Calculated results with some random noise added

| formula | symmetry | case | theory | remark | result |
|---|---|---|---|---|---|
| zinc-blende InP | - | In vacancy beside Be in place of one In atom | approximate HSE06 | Be_In–v_In(0) can rearrange into a lower defect; the host may rearrange around Be_In–v_In(0); Be_In–v_In can rearrange into a lower defect; v_In(0) can rearrange into a lower defect; the host may rearrange around v_In(0); v_In can rearrange into a lower defect | binding energy (Fermi level at the valence band's top) 1.48 eV |
| beta-Ga2O3 | C2/m | Sn on Ga's site next to Zr on Ga's site | approximate HSE06 | - | energy released by the reaction Sn_Ga(+1) + Zr_Ga(+1) → Sn_Ga–Zr_Ga(+2) -0.46 eV |
| 4H-SiC | - | interstitial F beside an Al atom occupying a Si site | approximate HSE06 | - | binding energy (positive if they attract) (Fermi level at the valence band's top) 1.21 eV |
| HfSiO4 | I41/amd | P_Si-Si_Hf pair | approximate HSE06 | - | binding energy (positive if they attract) (P_Si(+1) + Si_Hf(-2) → P_Si–Si_Hf(-1)) 1.18 eV |
| diamond | - | Al on C's site next to Ge on C's site | approximate HSE06 | - | binding energy of the pair in charge state 0 -1.05 eV |
| zinc-blende SiGe | - | V_Ge-V_Si complex, an ordered alloy | approximate HSE06 | v_Ge–v_Si can rearrange into a lower defect; v_Ge(0) can rearrange into a lower defect | energy gain upon v_Ge(0) + v_Si(+1) → v_Ge–v_Si(+1) 1.83 eV |
| polar orthorhombic HfO2 | - | substitutional N on the O site with F at a site normally held by O as its nearest neighbour | approximate HSE06 | F_O–N_O(+5) may not be converged | binding energy of the complex formed via F_O(+1) + N_O(+4) → F_O–N_O(+5) -0.38 eV |
| rutile GeO2 | - | single Al atom replacing Ge paired with the H interstitial at nearest-neighbour distance | approximate HSE06 | - | binding energy evaluated at the conduction band's bottom 0.67 eV |
| α-Al2O3 | - | nitrogen at an oxygen site paired with interstitial copper | approximate HSE06 | - | stabilization energy of the pair in N_O(0) + Cu_i(+1) → N_O–Cu_i(+1) 2.01 eV |
| HfZrO4 | Pc | substitutional Si on the Hf sublattice beside Sc substituting for Hf, an ordered alloy | approximate HSE06 | the host may rearrange around Sc_Hf–Si_Hf(+1) | energy gain upon Sc_Hf(0) + Si_Hf(+1) → Sc_Hf–Si_Hf(+1) 0.08 eV |
| wurtzite AlN | P63mc | Li on Al's site next to O on N's site | approximate HSE06 | - | charge-conserving binding energy for Li_Al(-1) + O_N(+1) → Li_Al–O_N(0) 1.51 eV |
| c-In2O3 | - | Ga_In-N_O pair | approximate HSE06 | - | pair binding energy at total charge 0 0.06 eV |
| diamond-cubic Ge | Fd-3m | one In atom in place of a host Ge atom adjacent to P substituting for Ge | approximate HSE06 | - | equilibrium binding energy at mid-gap 0.85 eV |
| monoclinic ZrO2 | - | C on O's site next to Ca on Zr's site | approximate HSE06 | the host may rearrange around C_O–Ca_Zr(+1) | complex binding energy for total charge +1 1.52 eV |
| wurtzite ZnO | - | S on O's site next to interstitial Zn | approximate HSE06 | - | binding energy of the complex formed via S_O(0) + Zn_i(+2) → S_O–Zn_i(+2) 0.36 eV |
| beta-Si3N4 | P63/m | O_N substitutional defect and the C-on-Si substitution on neighbouring sites | approximate HSE06 | the host may rearrange around O_N(0) | pair binding energy (C_Si(0) + O_N(0) → C_Si–O_N(0)) 2.78 eV |
| hexagonal GaN | - | complex of a Fe atom occupying a Ga site and an extra, interstitial Li atom | approximate HSE06 | - | binding energy of the pair in charge state 0 0.68 eV |
| zinc-blende GaP | - | one S atom in place of a host P atom in the first coordination shell of an interstitial H atom | approximate HSE06 | - | binding energy of the +2 complex -1.01 eV |
| zinc-blende ZnS | - | Ag in place of one Zn atom paired with substitutional Na on the Zn sublattice | approximate HSE06 | - | energy lowering upon pairing, Ag_Zn(-1) + Na_Zn(-1) → Ag_Zn–Na_Zn(-2) -0.38 eV |
| zinc-blende GaAs | - | complex of N substituting for As and a vacancy on the Ga site | approximate HSE06 | v_Ga can rearrange into a lower defect | binding energy (positive if they attract) (between neutral defects) 0.16 eV |
| Si2N2O | Cmc21 | nearest-neighbour configuration of P occupying one Si site and the C_N substitutional defect | approximate HSE06 | - | defect-pair binding energy for C_N(-1) + P_Si(+1) → C_N–P_Si(0) 1.84 eV |
| rock-salt MgO | - | nearest-neighbor pair of a missing oxygen atom and nitrogen at an oxygen site | approximate HSE06 | - | pair binding energy (N_O(0) + v_O(+2) → N_O–v_O(+2)) 0.34 eV |
| α-quartz SiO2 | P3221 | C on O's site next to interstitial Li | approximate HSE06 | the host may rearrange around C_O–Li_i(+3); C_O–Li_i(+3) may not be converged | Fermi-level-dependent binding energy at the valence band's top -1.56 eV |
| zinc-blende BN | - | O_N-O_N complex | approximate HSE06 | - | binding energy for O_N(+1) + O_N(+1) → O_N–O_N(+2) -0.87 eV |